Approximate values: calculated results with some random noise added.

This section concerns C on As's site next to Te on As's site in CuAu-I ordered InGaAs2 (P-4m2, an ordered alloy), whose lowest energy found relative to the nearest-neighbour configuration for defects 5.87 Å apart in charge state 0 in approximate r2SCAN is about 0.2 eV.
Entry for the Cs₂Se₃ (010)/GaAs (100) interface: approximate r²SCAN+rVV10 with HSE06 band edges Ev(Cs₂Se₃) - Ev(GaAs) = -1.6 eV.
The approximate r2SCAN functional places the E_seg at the most stable site for Co in Ti at 500 K at about -1.24 eV.
For Cu in the Ta matrix (T = 800 K), the approximate r2SCAN E_seg at the most stable site is about -1.0 eV.
The approximate HSE06+SOC data give the Ec(Zn₀.₃₇₅Mg₀.₆₂₅Se) - Ec(Hg₀.₅Zn₀.₅S₀.₀₆₂₅Se₀.₉₃₇₅) for a Hg₀.₅Zn₀.₅S₀.₀₆₂₅Se₀.₉₃₇₅/Mg₀.₆₂₅Zn₀.₃₇₅Se heterostructure, (001) orientation, at the in-plane lattice constant of InP as about 1.29 eV.
For reference, the approximate HSE06 Eb for Al_Zr¹⁻ + Mg_Hf²⁻ ⇌ (Al_Zr–Mg_Hf)³⁻ (positive = bound) for a Mg atom occupying a Hf lattice site next to an Al atom occupying a Zr lattice site in HZO (Pc, an ordered alloy) (remark: Al_Zr–Mg_Hf can rearrange into a lower defect) is 0.14 eV.
With exchange and correlation described by approximate HSE06, the bulk-to-interface segregation energy ΔE_seg (Si₀.₂₅Ge₀.₇₅ bulk reference) for carbon replacing germanium or silicon at the interface between the Ge layer and the Si₀.₂₅Ge₀.₇₅(001) substrate (1.59×10¹⁴ per cm²) (remark: the alloy is an ordered stand-in) is 0.03 eV.
The approximate HSE06 functional places the Eb for neutral pair from neutral constituents (positive = bound) for an interstitial Li atom next to a N atom occupying an O lattice site in wurtzite zinc oxide (P6₃mc) at about 1.61 eV.
In the approximate HSE06 description of substitutional As next to substitutional As in α-germanium, the Eb for neutral pair from neutral constituents (positive = bound) is 0.37 eV.
Within approximate dielectric-dependent hybrid+SOC, the Ec(LaScO₃) - Ec(SrSnO₃) for a SrSnO₃/LaScO₃ heterostructure, (001) orientation, at the in-plane lattice constant of Sr₀.₅Pb₀.₅ZrO₃ (remark: this method failed a lab check: barrier for electrons) comes to 2.52 eV.
Here the grain boundary segregation energy per defect for a Σ5(310) grain boundary in copper with oxygen atoms occupying interstices 1, 2 and 3 is given by approximate r²SCAN (VASP, on a learned potential's structure, cutoff ev: 450, mesh ang: 32) as -1.41 eV.
For the InP (110)/hexagonal BN (0001) interface, the approximate r²SCAN+rVV10 with HSE06 band edges Ec(InP) - Ec(BN) is -3.36 eV.
For the Eb for neutral pair from neutral constituents (positive = bound) of an O vacancy next to a N atom occupying an O lattice site in alpha-quartz germanium dioxide (remark: N_O–v_O(0) has rearranged away from the named sites), approximate HSE06 yields 1.21 eV.
Turning to Nb migration by the vacancy mechanism in W (Im-3m, bcc, on W's site, paired with a vacancy of W), the approximate r2SCAN Q (diffusion) amounts to 5.48 eV.
Using approximate r2SCAN, we find that the lowest energy found relative to the nearest-neighbour configuration for defects 5.45 Å apart in charge state -2 for substitutional Zn next to substitutional Ge in c-silicon is -0.2 eV.
What does approximate r2SCAN give for the unrelaxed Wad of a Pd₃Cu/a-ZrO₂ gate stack (remark: a learned potential made the glass)? 1.31 J/m2.
